## F-43m ZnSe(110) on Fm-3m PaAs(100)
ML-r2SCAN+rVV10 results
remark: this method failed a lab check
ideal work of separation: 0.90 J/m^2

## Pnma Ca2SiO4(100) on P-4m2 Si3Ge(112) [diamond structure (110)]
ML-r2SCAN+rVV10 results
remark: this method failed a lab check
ideal work of separation: 0.87 J/m^2

## cubic ZnAl2O4(100)/orthorhombic GaO2H(100) interface
ML-r2SCAN+rVV10 results
remark: this method failed a lab check
ideal work of separation: 1.81 J/m^2

## Pbcn AlTaO4(010) on P42/mnm TiO2(101)
ML-r2SCAN+rVV10 results
remark: this method failed a lab check
ideal work of separation: 1.69 J/m^2

## P63/mmc InGaO3(10-12) on P3121 AlAsO4(01-12)
ML-r2SCAN+rVV10 results
remark: this method failed a lab check
ideal work of separation: 1.85 J/m^2

## Cmc21 K2Se3(110) on I4/mcm RbN3(001)
ML-r2SCAN+rVV10 results
remark: this method failed a lab check
ideal work of separation: 0.27 J/m^2

## hexagonal InN(11-20)/cubic GaSb(110) interface
ML-r2SCAN+rVV10 results
remark: this method failed a lab check
ideal work of separation: 1.19 J/m^2

## Fm-3m YSb(100) on P6/mmm MgB2(10-11)
ML-r2SCAN+rVV10 results
remark: this method failed a lab check
ideal work of separation: 1.28 J/m^2

## tetragonal ZnF2(100)/orthorhombic CsS(101) interface
ML-r2SCAN+rVV10 results
remark: this method failed a lab check
ideal work of separation: 0.38 J/m^2

## orthorhombic CdP2(100)/cubic Y3Al5O12(110) interface
ML-r2SCAN+rVV10 results
remark: this method failed a lab check
ideal work of separation: 1.23 J/m^2

## F-43m InP(110) on R3m InGaZnO4(11-20)
ML-r2SCAN+rVV10 results
remark: this method failed a lab check
ideal work of separation: 1.00 J/m^2

## body-centered cubic Li(110)/A15 Nb3Te(100) interface
ML-r2SCAN+rVV10 results
remark: this method failed a lab check
ideal work of separation: 1.86 J/m^2

## Fm-3m LiCl(100) on R3m InGaZnO4(11-20)
ML-r2SCAN+rVV10 results
remark: this method failed a lab check
ideal work of separation: 0.64 J/m^2

## hexagonal CrSb(10-10)/inverse perovskite Ti3InN(111) interface, lattice match 4
ML-r2SCAN+rVV10 results
remark: this method failed a lab check
ideal work of separation: 2.70 J/m^2

## R-3c Al2O3(0001) on Pm-3m ScAl3(111)
ML-r2SCAN+rVV10 results
remark: this method failed a lab check
ideal work of separation: 1.39 J/m^2

## body-centered cubic K(110)/cubic LaMg(100) interface, lattice match 2
ML-r2SCAN+rVV10 results
remark: this method failed a lab check
ideal work of separation: 0.56 J/m^2

## monoclinic HfZrO4(001) [ferroelectric hafnia (100)]/orthorhombic InPO4(011) interface
ML-r2SCAN+rVV10 results
remark: this method failed a lab check
ideal work of separation: 1.43 J/m^2

## orthorhombic CoGe2(110)/cubic CrN(100) interface
ML-r2SCAN+rVV10 results
remark: this method failed a lab check
ideal work of separation: 1.91 J/m^2

## monoclinic Sr2B2O5(001)/hexagonal MoS2(0001) interface
ML-r2SCAN+rVV10 results
remark: this method failed a lab check
ideal work of separation: 0.35 J/m^2

## Pm-3m LaZn(110) on Pbcn Mo2C(010)
ML-r2SCAN+rVV10 results
remark: this method failed a lab check
ideal work of separation: 3.48 J/m^2

## tetragonal TiAl3(001)/hexagonal MoTe2(0001) interface
ML-r2SCAN+rVV10 results
remark: this method failed a lab check
ideal work of separation: 1.02 J/m^2

## Pm-3m CuAu3(110) on P42/nmc ZrO2(001)
ML-r2SCAN+rVV10 results
remark: this method failed a lab check
ideal work of separation: 0.98 J/m^2

## hexagonal V2AlC(0001)/tetragonal Ba2ZrO4(001) interface
ML-r2SCAN+rVV10 results
remark: this method failed a lab check
ideal work of separation: 1.22 J/m^2

## Fm-3m Au(111) on P4/nmm SrHBr(001)
ML-r2SCAN+rVV10 results
remark: this method failed a lab check
ideal work of separation: 0.39 J/m^2

## Fm-3m SrF2(110) on Fm-3m CdF2(111)
ML-r2SCAN+rVV10 results
remark: this method failed a lab check
ideal work of separation: 0.68 J/m^2

## hexagonal CdSe(11-20)/hexagonal CuScO2(10-10) interface
ML-r2SCAN+rVV10 results
remark: this method failed a lab check
ideal work of separation: 0.56 J/m^2

## cubic AlP(110)/cubic ScAl3(100) interface
ML-r2SCAN+rVV10 results
remark: this method failed a lab check
ideal work of separation: 1.58 J/m^2

## F-43m BAs(110) on P21/m TiS3(001)
ML-r2SCAN+rVV10 results
remark: this method failed a lab check
ideal work of separation: 0.31 J/m^2

## monoclinic Nb2Se3(10-1)/tetragonal SnO2(100) interface
ML-r2SCAN+rVV10 results
remark: this method failed a lab check
ideal work of separation: 0.49 J/m^2

## NaCl-type PaN(100)/trigonal CaZn2P2(0001) interface
ML-r2SCAN+rVV10 results
remark: this method failed a lab check
ideal work of separation: 1.62 J/m^2

## hexagonal Nb2AlC(0001)/monoclinic TaON(111) interface
ML-r2SCAN+rVV10 results
remark: this method failed a lab check
ideal work of separation: 3.42 J/m^2

## rhombohedral BaTiO3(11-20)/hexagonal WC(10-10) interface
ML-r2SCAN+rVV10 results
remark: this method failed a lab check
ideal work of separation: 1.30 J/m^2